crystal & symmetry & case & method & remark & result \\
\hline
C15Br15ClP4O4 & P-1, No. 2 & - & ML-r2SCAN+rVV10 & - & distance to the next valence band 0.015 eV \\
monoclinic CuAl(10-1) on a trigonal BaMg2Sb2(0001) substrate & - & - & ML-r2SCAN+rVV10 with HSE06 band edges & this method failed a lab check & hole barrier 0.72 eV \\
Hf3NiIr2GaAl2 & P3m1, No. 156 & - & ML-r²SCAN & - & universal anisotropy index 0.55 \\
Fr2MnSnTe4 & Fddd & - & ML-r2SCAN+rVV10 & - & isochoric specific heat at 298 K 0.178 J/(g K) \\
Pt3P2Se2 & C2/m, No. 12 & - & ML-r²SCAN & - & cohesive energy with spin-orbit coupling 4.34 eV/atom \\
Y2ScCu12Pd3 & P6_3/mmc, No. 194 & - & ML-r²SCAN & probably metallic, and in good metals electrons carry most of the heat & minimum lattice thermal conductivity 0.91 W/(m K) \\
CeIrH6 & R-3m, No. 166 & - & ML-r²SCAN & - & distance to the next valence band 0.969 eV \\
LiTe2F9 & P-1 & - & ML-r²SCAN & - & universal anisotropy index 1.45 \\
NaRhGeO4 & I-4, No. 82 & - & ML-r²SCAN & - & largest harvesting figure 5.98 GPa \\
Tb3HfS6 & Amm2 & - & ML-r2SCAN+rVV10 & - & states at Fermi level 0.137 per eV per atom \\
Y6Eu2S & P2_1/c, No. 14 & - & ML-r²SCAN & - & spin polarisation of current -11 % \\
Ta3Nb4Au & Pmmm, No. 47 & - & ML-r²SCAN & - & Poisson ratio 0.366 \\
Sc2Ir4ZnPa3 & P-4m2, No. 115 & - & ML-r²SCAN & - & Young's modulus 95 GPa \\
SrPt4Au8 & C2, No. 5 & - & ML-r²SCAN & - & unscreened plasma energy of free electrons 4.14 eV \\
RbLuO2 & R-3m, No. 166 & calculated at 300 K & ML-r²SCAN & - & heat capacity weighted anharmonic linewidth percent of frequency 1.77 \\
β-W(111)/α-Mg3Sb2(0001) interface & - & - & ML-r2SCAN+rVV10 & - & interface dipole 1.49 eV \\
Ba5In2As & I4/mcm & - & ML-r²SCAN & - & resistivity times mean free path 58.6 ×10⁻¹⁶ Ω m² \\
GdMg2W3 & P2_1/m, No. 11 & - & ML-r²SCAN & - & interband ε2 (0.5 eV) 62 \\
Sc2Cr3Co & P-3m1 & - & ML-r²SCAN & - & states at the Fermi level 0.640 per eV per atom \\
Gd2FeRhGa4 & Amm2, No. 38 & - & ML-r²SCAN & - & largest spin moment within a sphere 7.02 μB \\
Cd2CoI6 & P-31m & - & ML-r2SCAN+U+rVV10 & - & volume 34.6 Å³/atom \\
ZnFeO2 & C2/m, No. 12 & - & ML-r²SCAN & - & vibrational free energy (100 K) 53.2 meV/atom \\
CaIrPtSn2 & P4/nmm, No. 129 & - & ML-r²SCAN & - & Poisson ratio 0.371 \\
Al0.6875Ga0.3125As0.5625Sb0.4375/In0.625Ga0.375As0.625P0.375 heterostructure, pseudomorphic on In0.3125Ga0.6875As0.5P0.5(001) & - & - & ML-HSE06 + spin-orbit coupling & - & estimated first layer's gap 1.31 eV \\